Learned estimates of DFT results (not calculations)

When SrK$_6$Cl$_8$ (space group Fm$\bar{3}$m, No. 225) is calculated with ML-r2SCAN+rVV10, the hole effective mass m$_p$* is 7.5 m0.
When GeRhTe (space group P21) is calculated with ML-DFT-r2SCAN, the hole effective mass m$_p$* is 0.52 m0.